All results below come from a machine-learned surrogate that estimates what the named method would give; none is a calculation or measurement. Some random noise has been added.

For the Eb (neutral defects, positive = bound) for Cu on Si's site next to Mg on Si's site in diamond cubic Si (Fd-3m), the ML-estimated DFT-HSE06 value is 1.5 eV.
The table lists the ML-estimated DFT-HSE06 E_bind for neutral pair from neutral constituents (> 0 is attractive) for interstitial Fe complexed with a substitutional In impurity at the B site in hexagonal boron nitride as 1.9 eV.
Within ML-estimated r²SCAN+rVV10, the work of separation (relaxed, with the impurity staying on whichever surface gives the lower energy) for an overlayer of palladium(111) on ζ-Fe2N-type dimolybdenum carbide (101) with F at a coverage of 1/2 ML at the buried interface (remark: this method has passed no lab check, and failed one on pairs that react) comes to 0.77 J/m^2.
System: the Cu_i defect at the osmium (hcp)/silicon(001) interface (remark: an idealized interface); functional: ML-estimated DFT-r2SCAN; dopant segregation energy (best interface site relative to the semiconductor interior, negative if the interface is preferred): about -1.94 eV.
The predicted binding energy for neutral pair from neutral constituents (positive means attraction) for Ag on Si's site next to interstitial Zn in ZrSiO4 (I41/amd), using ML-estimated DFT-HSE06, is about 6.3 eV.
The ML-estimated DFT-HSE06 value of the pairing energy (energy cost of separating the pair) for neutral defects for a substitutional manganese atom neighboring a substitutional sodium atom in cubic diamond (carbon) is about 2.0 eV.
ML-estimated DFT-HSE06 | a vacancy of O next to S on O's site in cubic Sc2O3 (Ia-3) | complex binding energy (neutral pair from neutral constituents, positive if bound) | -0.01 eV
[ML-estimated DFT-HSE06] The binding energy for neutral pair from neutral constituents (positive = bound) for the Oᵢ–Crᵢ complex in zinc-blende Si₀.₅Ge₀.₅ (an ordered alloy) is 0.67 eV.
Estimated binding energy (positive if they attract) (between neutral defects) for the complex formed by a Co interstitial and an O interstitial in zinc-blende Si0.5Ge0.5 (chemically ordered alloy) (ML-estimated DFT-HSE06): 1.19 eV.
For the titanium nitride (001)/rock salt-type magnesium oxide (110) interface after the addition of 1.3e15 O atoms per square centimetre (remark: not checked against measurements), we find the ML-estimated DFT-r2SCAN relaxed separation work (lower of the values for leaving the impurity on the film or on the substrate) to be about 1.7 J/m^2.
Result for Ba_Al-Se_O in alpha-aluminium oxide (R3̄c, No. 167), ML-estimated DFT-HSE06 level, binding energy of the complex for neutral defects (positive if bound): about 0.2 eV.
For the Pd_i defect at the interface that silicon(001) forms with erbium (remark: an idealized interface), ML-estimated DFT-r2SCAN gives the solute segregation energy (energy with the dopant at its preferred interface site less that with it in the semiconductor) as about -3.1 eV.
Modelling the Bi-on-Ge substitution at the interface of cobalt monosilicide on germanium(111) (remark: an idealized interface) with ML-estimated DFT-r2SCAN, one finds that the segregation energy (energy change on moving the dopant from inside the semiconductor to its most stable interface site) is -0.8 eV.
With ML-estimated r²SCAN+rVV10, the work of separation after relaxation for chromium(110) deposited over B at 3.4 atoms per nm² on anti-CdI2-type tantalum hemicarbide (011̄1) (remark: this method has passed no lab check, and failed one on pairs that react) is 4.0 J/m^2.
